{"formula": "Si0.64La0.18B0.12Al0.06O1.087N0.488 glass", "xc": "ML-r2SCAN with HSE06's shift", "remark": "a learned potential made the glass; this method failed a lab check", "estimated Eg (Tauc) [eV]": 5.14}
{"formula": "CrN6H18I7", "sg": "C2/m", "xc": "ML-r2SCAN+U+rVV10", "estimated band gap [eV]": 1.80}
{"formula": "tetragonal Ta4Nb3W", "sg": "No. 123", "case": "(110) facet", "xc": "ML-r²SCAN", "workfunction [eV]": 4.74}
{"formula": "tetragonal Sr2BiF2", "sg": "No. 139", "case": "(102) facet", "xc": "ML-r²SCAN", "workfunction [eV]": 3.01}
{"formula": "amorphous W56Ba27P17", "xc": "ML-r²SCAN", "remark": "a learned potential made the glass; the modulus is about 15% above a fully relaxed glass's", "tensile modulus [GPa]": 56}
{"formula": "Al3Sc(111) on MgAl2O4(001) (spinel structure)", "xc": "ML-r2SCAN+rVV10 with HSE06 band edges", "n-SBH [eV]": 2.79}
{"formula": "amorphous Fe70W21Zr9 oxide", "xc": "ML-r2SCAN+rVV10", "remark": "a learned potential made the glass", "formation energy per atom [eV/atom]": -2.26}
{"formula": "a-ZrO2/CoIr interface, with 4.5 interfacial O atoms per nm²", "xc": "ML-r²SCAN", "remark": "a learned potential made the glass", "ideal work of separation with unrelaxed surfaces [J/m2]": 2.37}
{"formula": "Si13C58N6H23 glass (2.056 g/cc)", "xc": "ML-r2SCAN+rVV10", "remark": "a learned potential made the glass", "tensile modulus [GPa]": 141}
{"formula": "orthorhombic BaLaCuO3", "sg": "No. 33", "xc": "ML-r²SCAN", "formation energy per atom [eV/atom]": -2.59}
{"formula": "cubic Y3Ag3P4", "sg": "No. 220", "case": "point defect Y(i), at the chemical potential limit most favorable to the defect", "xc": "ML-r2SCAN with HSE06 band edges", "remark": "further charges may be stable", "defect formation enthalpy with the Fermi energy at midgap [eV]": 5.53}
{"formula": "amorphous Al64La36 oxide", "xc": "ML-r2SCAN+rVV10", "remark": "a learned potential made the glass", "formation energy per atom [eV/atom]": -3.45}
{"formula": "Fm-3m Rh(110) on R-3c Al2O3(01-12)", "xc": "ML-r2SCAN+rVV10", "remark": "this method failed a lab check", "work of separation per unit area [J/m2]": 1.71}
{"formula": "H solute in W at 500 K", "xc": "ML-r²SCAN", "intergranular segregation free energy [eV]": -1.45}
{"formula": "Ca3Pt6Si2", "sg": "Im-3m", "case": "(110) surface", "xc": "ML-LDA", "specific surface energy [J/m2]": 1.57}
{"formula": "glassy Zr61Ni27W12", "xc": "ML-r²SCAN", "remark": "a learned potential made the glass", "ρ [g cm⁻³]": 8.31}
{"formula": "RbBiMnCl6", "sg": "P21", "xc": "ML-r2SCAN+U+rVV10", "effective mass of holes [m_0]": 11.4}
{"formula": "amorphous Ta57Ni30Al13 oxide", "xc": "ML-r2SCAN with HSE06's shift", "remark": "a learned potential made the glass; this method failed a lab check", "estimated Eg (Tauc) [eV]": 4.64}
{"formula": "a-ZrO2/Co3Ru interface", "xc": "ML-r²SCAN", "remark": "a learned potential made the glass", "ideal work of separation with unrelaxed surfaces [J/m2]": 2.03}
{"formula": "P4/nmm Bi2OS2(001) on Cmc21 SrBi2Ta2O9(100)", "xc": "ML-r2SCAN+rVV10 with HSE06 band edges", "valence band offset Ev(Bi2OS2) − Ev(SrBi2Ta2O9) [eV]": 2.09}
{"formula": "monoclinic Cu8Sn4Ge4Te15Cl", "sg": "No. 8", "xc": "ML-HSEsol", "estimated band gap [eV]": 0.00}
{"formula": "monoclinic Dy3NS3", "sg": "No. 15", "case": "(11-1) facet", "xc": "ML-r2SCAN+D4", "remark": "4f levels left out", "E_vac − E_VBM [eV]": 5.44}
{"formula": "monoclinic Bi2PSe2", "sg": "No. 12", "xc": "ML-r2SCAN+D4", "estimated band gap [eV]": 0.44}
{"formula": "orthorhombic K2CuAsS4", "sg": "No. 70", "case": "(100) facet", "xc": "ML-r²SCAN", "specific surface energy [J/m2]": 0.18}
{"formula": "tetragonal Ni2CuCo", "sg": "No. 142", "xc": "ML-r²SCAN", "plasma energy [eV]": 6.46}
{"formula": "monoclinic BaSc2Si3O10", "sg": "No. 11", "case": "point defect H(i), at the chemical potential limit most favorable to the defect", "xc": "ML-r2SCAN with HSE06 band edges", "remark": "further charges may be stable", "defect formation enthalpy with the Fermi energy at midgap [eV]": 1.34}
{"formula": "monolayer WS2 on Sb(01-12)", "xc": "ML-r2SCAN+rVV10 with HSE06 band edges", "remark": "this method failed a lab check", "n-SBH [eV]": 0.52}
{"formula": "Cu2As deposited on Si(110), with interfacial Ge", "xc": "ML-r2SCAN with HSE06 band edges", "remark": "this method failed a lab check", "n-SBH [eV]": 0.51}
{"formula": "Tb5CuBi3", "sg": "P42/nmc", "xc": "ML-r²SCAN", "formation energy per atom [eV/atom]": -0.79}
{"formula": "AuSb2 deposited on diamond(111)", "xc": "ML-r2SCAN with HSE06 band edges", "remark": "this method failed a lab check", "n-SBH [eV]": 4.05}
{"formula": "TaNi3(010) on a HfS2(0001) substrate", "xc": "ML-r2SCAN+rVV10 with HSE06 band edges", "remark": "this method failed a lab check", "n-SBH [eV]": 0.25}
{"formula": "Zr2Sb2S7", "sg": "Imm2", "xc": "ML-r2SCAN+rVV10", "electron effective mass m* [m_0]": 0.86}